A fitted model's guesses for materials that may not exist (not first-principles results):

ML-r2SCAN + spin-orbit coupling predicts that CaSc2O4 (Cmcm) has a spin-splitting coefficient αCB of 0.0000 eV Å.